# Output of a DFT surrogate

## monolayer GeS on 1T-TaS2
ML-r²SCAN+rVV10 results
work of separation without relaxation: 0.33 J m-2

## Hf₄Mn₃₂FeCo₃₁Ru₃ (space group Pmmm)
ML-r²SCAN+rVV10 results
ΔEf: -0.14 eV/atom

## (112)-oriented CaCdF₄ surface (space group I4₁/a)
ML-r²SCAN results
ionization energy: 8.47 eV

## ordered Ba₀.₅Ca₀.₅Sn₃ (space group P6̄m2)
ML-r²SCAN results
K0: 37.0 GPa

## film of rhombohedral KTbS₂ (0001) on rhombohedral BaTiF₆ (101̄0)
ML-r²SCAN+rVV10 results
remark: this method failed a lab check
work of separation W_sep: 0.35 J m-2

## Ba5GaGeO8 (space group P-31m), interstitial Ba, in the growth that favours it most
ML-r²SCAN with HSE06 band edges results
remark: further charges may be stable
formation energy for EF in the middle of the band gap: 4.38 eV

## HfIr₃/F-terminated diamond (100) stack
ML-r²SCAN with HSE06 band edges results
remark: this method failed a lab check
Ec − EF at the interface: 0.89 eV

## (101)-oriented TbRhSi surface (space group Pnma)
ML-r²SCAN results
electron work function: 2.82 eV